Neural-network predictions for real and hypothetical materials (not simulated directly):

- monoclinic Rb3RaNaZn3H12 (space group P21/c, No. 14): ML-r²SCAN + spin-orbit coupling spin-orbit-induced spin splitting in the conduction band 0.0 meV
- monoclinic ZrWTeO8 (space group P2, No. 3): ML-r²SCAN + spin-orbit coupling spin-orbit-induced spin splitting in the conduction band 5.6 meV